Values estimated by a neural network for possibly hypothetical materials (not calculations)

With ML-r2SCAN+U, we obtain for calcium aluminum oxide (CaAl2O4) (P-1) a K0 of 111 GPa. Calculations on Hf-Si-Zr-O-N glass (cation ratio Hf:Si:Zr = 55:24:21, N/(N+O) = 0.47) with ML-r2SCAN+rVV10 (remark: a learned potential made the glass) yield a tensile modulus of 153 GPa. With ML-r²SCAN, we obtain for a-HfO2 covered by RuSi (remark: a learned potential made the glass) a work of separation W_sep without relaxation of 1.49 J m-2. Calculations on a-SiO2 covered by Fe3Pd with ML-r²SCAN (remark: a learned potential made the glass) yield a work of separation W_sep without relaxation of 0.79 J m-2. With ML-r2SCAN+rVV10, we obtain for Ni8As3Se2S11 (P-3m1) a predicted E_gap of 0.00 eV. With ML-r²SCAN, we obtain for LaNi on amorphous ZrO2 (remark: a learned potential made the glass; this method failed a lab check) an effective work function of 3.57 eV. With ML-HSE, we obtain for a (0001) slab of barium zinc vanadium oxide (BaZn2V2O8) (R-3) (from the bulk band edges) a VBM depth below vacuum of 6.51 eV. Calculations on Sn vacancy in BaSn7S8 (R3) with ML-r2SCAN+rVV10 with HSE06 band edges (remark: further charges may be stable) yield a trap level Et − Ev (-/0) of 0.17 eV.